According to ML-r2SCAN+rVV10, the (011) surface plane of triclinic Ba$_{7}$Sr$_{8}$Zn$_{8}$HgP$_{16}$ in P-1 (from the bulk band edges) has an ionization energy of 3.23 eV.
At the ML-HSE06 level, a Zr$_\text{Sb}$ center in orthorhombic SrSb$_{2}$O$_{6}$ in Pnma (remark: further charges may be stable) shows a transition level above valence band (0/-1) of 1.05 eV.